Surrogate-model predictions

Calculations on the I4/mmm In(101)/Fm-3m LaTe(100) interface with estimated r2SCAN+rVV10 yield a work of separation W_sep of 1.21 J/m².